Machine-learning estimates, not calculations

At the estimated r²SCAN+rVV10 level, a film of Fd-3m NdMg2 (110) on I4/mmm TiGa3 (112) shows a work of interfacial separation of 2.25 J m⁻².

At the estimated r²SCAN+rVV10 level, a film of C2/m TaAs2 (10-1) on I41/amd YPO4 (100) (remark: this method failed a lab check: work of separation) shows a work of interfacial separation of 0.4 J m⁻².

According to estimated r²SCAN+rVV10, a film of P4/mmm FePt (001) on I-42m Cu2CdGeTe4 (103) (remark: this method failed a lab check: work of separation) has a work of interfacial separation of 2.52 J m⁻².

At the estimated r²SCAN+rVV10 level, a film of P6322 Ni3N (11-21) on P63/mmc Ti2GaC (0001) shows a work of interfacial separation of 5.48 J m⁻².

At the estimated r²SCAN+rVV10 level, Be(0001) on SrSnO3(001) (orthorhombic perovskite structure) (remark: this method failed a lab check: a work of adhesion's change between two substrates) shows a work of separation (WoS) of 2.29 J m⁻².

According to estimated r²SCAN+rVV10, a film of I4/mcm CuAl2 (211) on Cmcm FeAl6 (001) has a work of interfacial separation of 2.51 J m⁻².

According to estimated r²SCAN+rVV10, a film of P6/mmm YCu5 (0001) on Fm-3m Al (111) has a work of interfacial separation of 3.47 J m⁻².

According to estimated r²SCAN+rVV10, a film of P4/mmm TiAl (110) on Fm-3m RbCl (100) (remark: this method failed a lab check: work of separation) has a work of interfacial separation of 0.28 J m⁻².

According to estimated r²SCAN+rVV10, a film of Im-3m Nb (100) on Pm-3n Mo3Si (110) has a work of interfacial separation of 4.89 J m⁻².

According to estimated r²SCAN+rVV10, a film of P63/mcm Hf5Si3 (10-10) on P4/mcc NbTe4 (110) has a work of interfacial separation of 2.28 J m⁻².

According to estimated r²SCAN+rVV10, a film of Pnma Sb2Se3 (101) on Amm2 KNbO3 (010) has a work of interfacial separation of 0.43 J m⁻².

According to estimated r²SCAN+rVV10, I4/mcm Ir3Si(110) on Pm-3m CuAu3(110) has a work of interfacial separation of 3.61 J m⁻².

According to estimated r²SCAN+rVV10, a film of Cmcm SrSn (010) on Im-3m Cr (100) has a work of interfacial separation of 1.28 J m⁻².

According to estimated r²SCAN+rVV10, a film of Pmmn CuTe (001) on Pm-3m ScRh3 (110) has a work of interfacial separation of 2.13 J m⁻².

According to estimated r²SCAN+rVV10, a film of Fm-3m Co2MnGa (110) on Pm-3m HoHg (100) has a work of interfacial separation of 3.15 J m⁻².

According to estimated r²SCAN+rVV10, a film of P4/nmm PbClF (001) on Pnma LaInO3 (001) has a work of interfacial separation of 0.64 J m⁻².

According to estimated r²SCAN+rVV10, P63/mmc Mo2GaC(10-12) on P63/mmc TaS2(0001) has a work of interfacial separation of 1.67 J m⁻².

At the estimated r²SCAN+rVV10 level, R-3c Ti2O3(11-20) on Im-3m Nb(110) shows a work of interfacial separation of 2.9 J m⁻².

According to estimated r²SCAN+rVV10, Na(110) on KBr(001) (rock salt structure) (remark: this method failed a lab check: a work of adhesion's change between two substrates) has a work of separation (WoS) of 0.16 J m⁻².

According to estimated r²SCAN+rVV10, a film of C2/m TaAs2 (10-1) on Pnma PtSi (101) has a work of interfacial separation of 1.6 J m⁻².

At the estimated r²SCAN+rVV10 level, a film of Pm-3m RuAl (100) on Pbcn FeAl3Si2 (001) shows a work of interfacial separation of 6.26 J m⁻².

According to estimated r²SCAN+rVV10, a film of P21/c Pt5Se4 (001) on Im-3m Ta (110) has a work of interfacial separation of 3.54 J m⁻².

At the estimated r²SCAN+rVV10 level, a film of Pm-3m ErMg (110) on I4/mmm Pt2Si (100) shows a work of interfacial separation of 3.63 J m⁻².

At the estimated r²SCAN+rVV10 level, a film of Fm-3m Pt (111) on Pm-3m BaSnO3 (110) (remark: this method failed a lab check: work of separation) shows a work of interfacial separation of 1.59 J m⁻².

According to estimated r²SCAN+rVV10, a film of P42/mnm SnO2 (100) on Pbam Bi2Al4O9 (010) has a work of interfacial separation of 0.31 J m⁻².

According to estimated r²SCAN+rVV10, a film of P4/mbm Nb3Si2 (110) on Pnma LaScO3 (100) (remark: this method failed a lab check: work of separation) has a work of interfacial separation of 2.08 J m⁻².

According to estimated r²SCAN+rVV10, a film of Fm-3m CaF2 (110) on F-43m LiZnN (110) has a work of interfacial separation of 0.99 J m⁻².

According to estimated r²SCAN+rVV10, a film of I4/mcm Fe2B (001) on Pm-3n Nb3Sn (110) has a work of interfacial separation of 4.62 J m⁻².

At the estimated r²SCAN+rVV10 level, a film of P-3m1 Ti2O (0001) on P-3m1 Ni2In3 (0001) shows a work of interfacial separation of 3.17 J m⁻².

At the estimated r²SCAN+rVV10 level, a film of P63/mmc Tm (0001) on Pbcn FeAl3Si2 (110) shows a work of interfacial separation of 3.14 J m⁻².

At the estimated r²SCAN+rVV10 level, P-6m2 LiPd(10-10) on I4/mcm Ta2Si(101) shows a work of interfacial separation of 3.77 J m⁻².

At the estimated r²SCAN+rVV10 level, a film of Pm-3m ScPt (110) on F-43m YNiBi (110) (remark: this method failed a lab check: work of separation) shows a work of interfacial separation of 2.17 J m⁻².